A fitted model's guesses for real and hypothetical materials.

* amorphous silicon aluminum zirconium oxide (Al/(Si+Al+Zr) = 0.28, Zr/(Si+Al+Zr) = 0.15): ML-r²SCAN with HSE06's shift (remark: a learned potential made the glass; this method failed a lab check) predicted E_Tauc 5.79 eV
* amorphous Se29Si29S42: ML-r²SCAN with HSE06's shift (remark: a learned potential made the glass; this method failed a lab check) predicted E_Tauc 2.83 eV
* amorphous Ge16As4Te47S33: ML-r²SCAN with HSE06's shift (remark: a learned potential made the glass; this method failed a lab check) predicted E_Tauc 0.88 eV
* a-AlON (46.4 at.% Al, 21.4 at.% O and 32.1 at.% N): ML-r²SCAN with HSE06's shift (remark: a learned potential made the glass; this method failed a lab check) predicted E_Tauc 4.01 eV
* amorphous Si63La37 oxynitride with 74% N: ML-r²SCAN with HSE06's shift (remark: a learned potential made the glass; this method failed a lab check) predicted E_Tauc 3.81 eV
* amorphous potassium hafnium tungsten oxide (Hf/(K+Hf+W) = 0.19, W/(K+Hf+W) = 0.07): ML-r²SCAN with HSE06's shift (remark: a learned potential made the glass; this method failed a lab check) predicted E_Tauc 4.04 eV
* amorphous silicon boron germanium oxide (B/(Si+B+Ge) = 0.19, Ge/(Si+B+Ge) = 0.12): ML-r²SCAN with HSE06's shift (remark: a learned potential made the glass; this method failed a lab check) predicted E_Tauc 6.63 eV
* a-Ga–Te–Se (39 at.% Ga, 21 at.% Te and 40 at.% Se): ML-r²SCAN with HSE06's shift (remark: a learned potential made the glass; this method failed a lab check) predicted E_Tauc 1.28 eV
* amorphous Sb39S61: ML-r²SCAN with HSE06's shift (remark: a learned potential made the glass; this method failed a lab check) predicted E_Tauc 1.86 eV
* amorphous Ga19Ag10Se71: ML-r²SCAN with HSE06's shift (remark: a learned potential made the glass; this method failed a lab check) predicted E_Tauc 1.03 eV
* amorphous Si70Al16Ge14 oxide: ML-r²SCAN with HSE06's shift (remark: a learned potential made the glass; this method failed a lab check) predicted E_Tauc 5.89 eV
* a-Ge–As–Te–Se (8 at.% Ge, 54 at.% As, 12 at.% Te and 26 at.% Se): ML-r²SCAN with HSE06's shift (remark: a learned potential made the glass; this method failed a lab check) predicted E_Tauc 1.02 eV